Approximate values: calculated results with some random noise added.

For Rh-doped W at 500 K, the free energy of segregation to grain boundaries at the approximate r2SCAN meta-GGA level of theory is -1.7 eV.
Method: approximate r2SCAN meta-GGA; property: activation energy of diffusion; structure: vacancy-assisted diffusion of substitutional nickel on tungsten sites in bcc tungsten (No. 229); value: 4.49 eV.
As for P-4m2 AlInP2(112) [zincblende (110)] on Imma NiFe2O4(100) [spinel (110)], the valence offset (film less substrate) with approximate r2SCAN+rVV10 with HSE06 band edges comes out at 0.57 eV.
The work of separation for cubic barium oxide (100)/tetragonal AlInAs2(001) [zincblende (100)], according to approximate r2SCAN+rVV10, is about 0.31 J/m².
[approximate HSE06 hybrid DFT] The binding energy (positive if they attract) (between neutral defects) for a defect pair of a gallium atom occupying a magnesium lattice site and a fluorine atom occupying an oxygen lattice site in B1 magnesia is 2.5 eV.
Density functional theory with approximate r2SCAN meta-GGA puts the migration barrier (in all three dimensions) for interstitial ruthenium (Ru_i) diffusion in zinc-blende ZnS (No. 216, net charge 0, unpaired electrons: 2) at 0.62 eV.
What does approximate HSE06 hybrid DFT give for the migration barrier (within the (0 0 1) plane) of interstitial indium (In_i) diffusion in hexagonal boron nitride (No. 194, singly positive)? about 0.32 eV.
According to approximate HSE06 hybrid DFT, the segregation energy (from the interior of Si) for Te in place of Ge or Si at the interface of Si0.5Ge0.5 on Si(111) (1.95×10¹⁴ per cm²) (remark: the alloy is an ordered stand-in) equals -0.09 eV.
In the approximate HSE06 (Ansatz, on a learned potential's structure, coarse mesh) description of a Σ27(115) grain boundary in Cu with O for its roomy atom, in a 3-fold cell, the segregation energy per defect is 0.3 eV.
The table lists the approximate HSE06 hybrid DFT transition level above valence band (-1/-2) for C on S's site next to P on S's site in 2H-MoS2 (P63/mmc) (remark: C_S–P_S(-2) has its parts in two layers) as about 1.3 eV.
We report the approximate r2SCAN meta-GGA binding energy (positive if they attract) (B_Si(-1) + C_Si(0) → B_Si–C_Si(-1)) for a defect pair of a carbon-on-silicon antisite and a boron atom occupying a silicon lattice site in 3C-silicon carbide as 0.2 eV.
